Hf2O12SnTi3 in P-1, No. 2; ML-r2SCAN meta-GGA; predicted slope of Eg versus the natural logarithm of volume: -1.93 eV